Estimates, from a fitted model

ML-estimated fundamental band gap [eV]:
Na4MgSi2Se5.52S0.48 [C2]: 2.96
BaAg2SiSe4: 1.79
Bi3W2Se2BrO17: 3.41
Ba2PCl5O17: 7.52
K4Ce3Se14: 1.62
CaH6SeO7: 5.50
Sr2ZnO2Co2Se2: 1.34
La3Te(ClO2)3: 3.98
LiAlB13.16Cd0.84: 1.81
K1.35Na1.65Sb: 1.11
Br0.2I0.8Cl: 1.98
Ga1.85Fe0.15O3: 3.96
RbLaGeS4: 3.44
Tl3Sb2Br9: 2.43
Cs0.95Rb0.05YbSe2: 2.10
Cs2NaBiBrI5: 2.01